Predictions of a model fitted to DFT for known or invented materials (not first-principles results):

Compound & Symmetry & Case & Theory & Remark & Ionization potential (IP) [eV] \\
\hline
Fe3Ca2O3Se2 & Pbam, No. 55 & (110) facet, from the bulk band edges & ML-HSE06 & - & 4.95 \\
PaNaCsSe3 & Pmn2_1, No. 31 & (110) facet, from the bulk band edges & ML-r2SCAN+rVV10 & - & 3.12 \\
V3TaMg2O12 & Imma, No. 74 & (031) facet, from the bulk band edges & ML-HSE06 & - & 8.90 \\
B4H12N2O10P2Fe2 & P2_1/c, No. 14 & (120) facet, from the bulk band edges & ML-HSE06 & - & 5.29 \\
Sr2TmVO6 & P21/c & (10-1) surface, from the bulk band edges & ML-r²SCAN & 4f levels left out & 6.10 \\
InZnKTe3 & Cm, No. 8 & (103) facet, from the bulk band edges & ML-HSE06 & - & 5.20 \\
MgCaGe2S6 & Pna2_1, No. 33 & (100) facet, from the bulk band edges & ML-HSE06 & - & 7.19 \\
Ni-diopside (NiCaSi2O6) & - & (110) facet, from the bulk band edges & ML-r2SCAN+U & - & 7.57 \\
LiVO5As & P2_1/m, No. 11 & (100) facet, from the bulk band edges & ML-r²SCAN & - & 6.21 \\
ZnCdSe2 & I-42d, No. 122 & (001) facet, from the bulk band edges & ML-HSE06 & - & 6.04 \\
Ga3ZrO6 & Pnnm & (021) surface, from the bulk band edges & ML-HSE06 & - & 6.88 \\
AlGaBeO4 & Pnma, No. 62 & (001) facet, from the bulk band edges & ML-r²SCAN & - & 7.59 \\
Sr4Ca6Pa5P15 & C2/m & (40-3) surface, from the bulk band edges & ML-HSE06 & - & 4.35 \\
Ag4Rb2S3 & C2/m, No. 12 & (201) facet, from the bulk band edges & ML-r²SCAN & - & 3.85 \\
Ta2InGaF12 & R3 & (21-31) surface, from the bulk band edges & ML-HSE06 & - & 7.93 \\
Tl2Si2Se5 & Cmcm, No. 63 & (130) facet, from the bulk band edges & ML-r²SCAN & - & 5.53 \\
Ag2CuNa2KAs2 & C2/m, No. 12 & (11-3) facet, from the bulk band edges & ML-r2SCAN+rVV10 & - & 3.75 \\
GaSn2P3O12 & R-3c, No. 167 & (11-26) facet, from the bulk band edges & ML-HSE06 & - & 7.74 \\
As10S19 & P4_2/n, No. 86 & (110) facet, from the bulk band edges & ML-HSE06 & - & 6.35 \\
C4H14MnZr8O6 & P-1, No. 2 & (010) facet, from the bulk band edges & ML-HSE06 & - & 4.42 \\
Nb3I8 & P-3m1, No. 164 & (0001) facet, from the bulk band edges & ML-HSE06 & - & 4.99 \\
Sc2Se2S & Immm, No. 71 & (101) facet, from the bulk band edges & ML-HSE06 & - & 5.90 \\
ZnLi2SiTe4 & I-42m, No. 121 & (110) facet, from the bulk band edges & ML-HSE06 & - & 5.82 \\
GeAs2Se5 & P-1, No. 2 & (100) facet, from the bulk band edges & ML-HSE06 & - & 5.88 \\